amorphous 46GeO₂-33ZrO₂-21HfO₂ (mol%); ML-r2SCAN+rVV10 (remark: a learned potential made the glass); density: 5.7 g/cm³
amorphous Si₀.₆₁P₀.₃₁Sr₀.₀₈O₀.₈₅N₀.₈₁₇; ML-r2SCAN+rVV10 (remark: a learned potential made the glass); density: 2.9 g/cm³